A fitted model's guesses for possibly hypothetical materials

According to ML-r²SCAN+rVV10 with HSE06 band edges, La₂GeI₂(0001) with a TaN(101̄1) [P6̄m2] overlayer (remark: this method failed a lab check) has a hole barrier of 0.75 eV. At the ML-r²SCAN+rVV10 shifted to the HSE06 gap level, K₃Ga₆Si₈HgAs₃S₇ (space group #3) shows a refractive index at long wavelengths of 2.83. According to ML-r²SCAN, ScZn₂Ge₄ (space group #65) has an absorption of a small sphere in water (700 to 1350 nm) of 3.11 μm²/μm³. At the ML-r²SCAN level, Mg6Zn7Ag5Rh3Au6 (space group P21/m) shows a states at Fermi level of 0.296 per eV per atom. At the ML-r²SCAN level, RbY(BH4)4 (space group P321) shows a r2SCAN gap without the coupling of 6.35 eV. According to ML-r²SCAN, Ca₅As₂PtO₁₂ (space group #1) has a mean longitudinal polar phonon of 54.8 meV. At the ML-DD-RSH-CAM level, an I atom occupying a Te lattice site (I(Te)) in Cs₂Te₃ (space group #62) (remark: further charges may be stable) shows a transition level below conduction band (+1/0) of 0.90 eV. At the ML-r²SCAN level, Y2AuSi2 (space group P4/mbm) shows a colour CIELAB (L*) of 73.4. At the ML-r²SCAN level, Sr₂P₃Sn₄ (space group #14) shows a formation energy with spin-orbit coupling of -0.56 eV/atom. At the ML-r²SCAN level, Ir₂InSi (space group #59) shows an interband ε2 (0.75 eV) of 24.9. According to ML-r²SCAN+rVV10, ScZnSbS (space group #166) has a bulk over shear modulus of 2.72. At the ML-r²SCAN level, ScRuIn₄ (space group #51) shows a resistivity times mean free path along worst axis of 35.4 ×10⁻¹⁶ Ω m².